In place of calculations or measurements, all entries below give a machine-learned model's estimate of what the named method would yield. Some random noise has been added.

The value we adopt for the ML-predicted HSE06 defect-pair binding energy of the nearest-neighbour pair of In on the La sublattice and S substituting for O in La2O3 (P-3m1) (remark: all defects neutral) is about 1.0 eV.
The ML-predicted HSE06 result for the pair binding energy (energy of the isolated neutral defects minus that of the neutral pair) of N substituting for O and interstitial Au in adjacent positions in the rutile TiO2 lattice is 1.3 eV.
[ML-predicted r2SCAN+rVV10] The work of separation (relaxed separated slabs minus the joined interface, per unit area, with the impurity on its preferred side) for the Sc(0001)-on-bixbyite-type In2O3(110) interface carrying S at an areal density of 9.6 nm^-2 (remark: this method failed a lab check: a work of adhesion's change between two substrates) is 5.48 J/m2.
For the defect-pair binding energy (all species neutral, positive for attraction) for the 1NN complex of a single Ag atom replacing Ge with a vacancy on the Si sublattice in SiGe, the ML-predicted HSE06 value is 2.0 eV.
For a system consisting of Ga on the W sublattice paired with the Al-on-W substitution at nearest-neighbour distance in monolayer WSe2 (remark: all defects neutral), the ML-predicted HSE06 pair binding energy is 1.3 eV.
Applied to the first-neighbour pair formed by Ba substituting for C and an interstitial Cl atom in C (remark: all defects neutral), ML-predicted HSE06 gives the pair binding energy as 3.4 eV.
For the pairwise binding energy for a substitutional P atom and La occupying one Ge site in adjacent positions in the Ge lattice (remark: all defects neutral), the ML-predicted HSE06 value is 2.0 eV.
The short answer is that the ML-predicted HSE06 defect-pair binding energy (all species neutral, positive for attraction) for the Br-on-Si substitution paired with the Ba-on-Ge substitution at nearest-neighbour distance in SiGe, ordered as zinc blende (the real alloy is random) is 3.3 eV.
